These calculated values have been blurred a little, so none is exact

baddeleyite (zirconium dioxide), silicon-fluorine pair (Si_Zr–Fᵢ); approximate HSE06 hybrid DFT (remark: the host may rearrange around Si_Zr–F_i(0); Si_Zr–F_i can rearrange into a lower defect); (0/−1) defect level above the top of the valence band 0.82 eV